These calculated values have been blurred a little, so none is exact

Formula & Symmetry & System & Functional & Remark & Result \\
\hline
HfZrO4 & Pc & substitutional strontium on the hafnium sublattice paired with substitutional yttrium on the hafnium sublattice, an ordered alloy & approximate HSE06 & - & transition level above valence band (0/-1) 0.85 eV \\
hexagonal La2O3 & P-3m1 & vacancy left by a missing O atom paired with N at a site normally held by O at nearest-neighbour distance & approximate HSE06 & a level of N_O–v_O may be missing & transition level above valence band (-1/-2) 5.22 eV \\
4H-SiC & - & nearest-neighbour configuration of Si on the C sublattice and substitutional F on the C site & approximate HSE06 & - & fixed-charge binding energy for F_C(0) + Si_C(0) → F_C–Si_C(0) 1.36 eV \\
β-Ga2O3 & - & substitutional Be on the Ga site paired with one F atom in place of a host O atom at nearest-neighbour distance & approximate HSE06 & - & transition level above valence band (+1/0) -0.49 eV \\
baddeleyite-type HfO2 & - & 1NN complex of Lu at a site normally held by Hf with Lu occupying one Hf site & approximate HSE06 & the host may rearrange around Lu_Hf–Lu_Hf(0) & position of the 0/-2 level above the VBM 1.34 eV \\
anatase (TiO2) & - & Y replacing a Ti atom & approximate HSE06 & - & (0/-1) level measured from the valence band maximum 0.69 eV \\
α-Al2O3 & - & 1NN complex of La at a site normally held by Al with Zr at a site normally held by Al & approximate HSE06 & - & binding energy of the neutral pair 0.9 eV \\
low quartz (SiO2) & - & Ga on Si's site next to S on O's site & approximate HSE06 & Ga_Si–S_O(+3) has rearranged away from the named sites; Ga_Si–S_O(+3) may not be converged; S_O(+2) may not be converged; the host may rearrange around S_O(+2) & binding energy of the pair in charge state +3 4.72 eV \\